Surrogate-model predictions

trirutile-type Bi2MgO6(110) on rhombohedral AlF3(10-14)
functional: ML-estimated r²SCAN+rVV10
work per unit area to separate the interface into two free surfaces: 1.32 J m⁻²

P6/mmm NbB2(0001) on P-3m1 PdTe2(0001)
functional: ML-estimated r²SCAN+rVV10
work per unit area to separate the interface into two free surfaces: 2.84 J m⁻²

rhombohedral Bi2Te3(0001) on trigonal ZrS2(0001)
functional: ML-estimated r²SCAN+rVV10
work per unit area to separate the interface into two free surfaces: 0.26 J m⁻²

MgCu2-type ScNi2(111) on orthorhombic perovskite SrNbO3(010)
functional: ML-estimated r²SCAN+rVV10
work per unit area to separate the interface into two free surfaces: 2.69 J m⁻²

cubic ScSe(100) on tetragonal ZrH2(101)
functional: ML-estimated r²SCAN+rVV10
work per unit area to separate the interface into two free surfaces: 1.03 J m⁻²

orthorhombic SrZrO3(001) on β-TeO3(01-12)
functional: ML-estimated r²SCAN+rVV10
work per unit area to separate the interface into two free surfaces: 2.84 J m⁻²

P63/mmc Tb(0001) on I4/mmm Ca4As2O(001)
functional: ML-estimated r²SCAN+rVV10
remark: this method failed a lab check: work of separation
work per unit area to separate the interface into two free surfaces: 1.22 J m⁻²

L12-ordered CuAu3(111) on cubic LaRh2(111)
functional: ML-estimated r²SCAN+rVV10
work per unit area to separate the interface into two free surfaces: 3.12 J m⁻²

V(110)–M′-fergusonite-type YTaO4(010) interface
functional: ML-estimated r²SCAN+rVV10
remark: this method failed a lab check: a work of adhesion's change between two substrates
reversible work per unit area to separate the interface into two free surfaces: 2.1 J m⁻²

tetragonal Zr2Ni(101) on cubic ScS(100)
functional: ML-estimated r²SCAN+rVV10
work per unit area to separate the interface into two free surfaces: 1.72 J m⁻²

hexagonal InN(11-20) on orthorhombic Ge2ON2(110)
functional: ML-estimated r²SCAN+rVV10
work per unit area to separate the interface into two free surfaces: 1.62 J m⁻²

matlockite-type BaHCl(001) on orthorhombic RuAs2(010)
functional: ML-estimated r²SCAN+rVV10
work per unit area to separate the interface into two free surfaces: 0.34 J m⁻²

antifluorite Rh2P(111) on D03 LaMg3(111)
functional: ML-estimated r²SCAN+rVV10
work per unit area to separate the interface into two free surfaces: 3.12 J m⁻²

Fd-3m YNi2(111) on Pm-3m SrHg(111)
functional: ML-estimated r²SCAN+rVV10
work per unit area to separate the interface into two free surfaces: 2.03 J m⁻²

half-Heusler LiAlSi(110) on cubic ZnTe(110)
functional: ML-estimated r²SCAN+rVV10
work per unit area to separate the interface into two free surfaces: 1.32 J m⁻²

P-6m2 TaN(10-10) on Pm-3m YB6(110)
functional: ML-estimated r²SCAN+rVV10
work per unit area to separate the interface into two free surfaces: 2.97 J m⁻²

cubic BaZrO3(110) on tetragonal BiOI(001)
functional: ML-estimated r²SCAN+rVV10
work per unit area to separate the interface into two free surfaces: 0.29 J m⁻²

cubic Fe(110) on cubic Ca(111)
functional: ML-estimated r²SCAN+rVV10
work per unit area to separate the interface into two free surfaces: 2.58 J m⁻²

Pm-3m ScPd3(100) on I-42m Cu2CdSiTe4(001)
functional: ML-estimated r²SCAN+rVV10
remark: this method failed a lab check: work of separation
work per unit area to separate the interface into two free surfaces: 1.6 J m⁻²

P4/mbm Mo3B2(201) on Pm-3m SrZrO3(100)
functional: ML-estimated r²SCAN+rVV10
remark: this method failed a lab check: work of separation
work per unit area to separate the interface into two free surfaces: 1.58 J m⁻²

hexagonal Pm(0001) on tetragonal LaOF(101)
functional: ML-estimated r²SCAN+rVV10
remark: this method failed a lab check: work of separation
work per unit area to separate the interface into two free surfaces: 1.17 J m⁻²

tetragonal Mo5Si3(101) on wurtzite-derived Mg2PN3(100)
functional: ML-estimated r²SCAN+rVV10
remark: this method failed a lab check: work of separation
work per unit area to separate the interface into two free surfaces: 1.99 J m⁻²

scheelite-type SrZnF4(001) on tetragonal CaHI(001)
functional: ML-estimated r²SCAN+rVV10
work per unit area to separate the interface into two free surfaces: 0.41 J m⁻²

cubic LaH2(111) on cubic InP(110)
functional: ML-estimated r²SCAN+rVV10
remark: this method failed a lab check: work of separation
work per unit area to separate the interface into two free surfaces: 1.45 J m⁻²

tetragonal Hf3Te2(001) on ferroelectric orthorhombic HfO2(100)
functional: ML-estimated r²SCAN+rVV10
remark: this method failed a lab check: work of separation
work per unit area to separate the interface into two free surfaces: 0.54 J m⁻²

hexagonal Re(0001) on tetragonal CdAs2(110)
functional: ML-estimated r²SCAN+rVV10
remark: this method failed a lab check: work of separation
work per unit area to separate the interface into two free surfaces: 2.51 J m⁻²

orthorhombic GeS(100) on wurtzite CuI(10-10)
functional: ML-estimated r²SCAN+rVV10
work per unit area to separate the interface into two free surfaces: 0.4 J m⁻²

P6/mmm LaZn5(0001) on Pm-3n V3Si(100)
functional: ML-estimated r²SCAN+rVV10
work per unit area to separate the interface into two free surfaces: 3.15 J m⁻²

cubic ZrRu(110) on hexagonal TiSe(10-10)
functional: ML-estimated r²SCAN+rVV10
work per unit area to separate the interface into two free surfaces: 2.29 J m⁻²

rhombohedral BaTiF6(11-20) on orthorhombic Cu2ZnSiS4(010)
functional: ML-estimated r²SCAN+rVV10
work per unit area to separate the interface into two free surfaces: 0.28 J m⁻²

orthorhombic Sb2Se3(101) on tetragonal AgLaOS(001)
functional: ML-estimated r²SCAN+rVV10
work per unit area to separate the interface into two free surfaces: 0.68 J m⁻²

Fm-3m HfB12(100) on Pm-3m YMg(110)
functional: ML-estimated r²SCAN+rVV10
work per unit area to separate the interface into two free surfaces: 3.46 J m⁻²